{"compound": "amorphous Sb52La27Mg21 oxynitride with 31% N", "method": "an ML model of a learned potential", "mass per unit volume [g/cm³]": 5.21}
{"compound": "amorphous Se77Y15La8 oxide", "method": "an ML model of a learned potential", "mass per unit volume [g/cm³]": 3.99}
{"compound": "glassy SiYOx (Si:Y = 67:33)", "method": "an ML model of a learned potential", "mass per unit volume [g/cm³]": 3.21}
{"compound": "glassy Ta-Si-O-N (cation ratio Ta:Si = 65:35, N/(N+O) = 0.29)", "method": "an ML model of a learned potential", "mass per unit volume [g/cm³]": 5.81}
{"compound": "glassy SrTiTaOx (Sr:Ti:Ta = 46:45:9)", "method": "an ML model of a learned potential", "mass per unit volume [g/cm³]": 4.68}
{"compound": "glassy Ge–Sb–Te (28 at.% Ge, 14 at.% Sb and 58 at.% Te)", "method": "an ML model of a learned potential", "mass per unit volume [g/cm³]": 5.72}
{"compound": "glassy SiYLaOx (Si:Y:La = 62:33:5)", "method": "an ML model of a learned potential", "mass per unit volume [g/cm³]": 3.47}
{"compound": "amorphous As66Al34 oxide", "method": "an ML model of a learned potential", "mass per unit volume [g/cm³]": 3.26}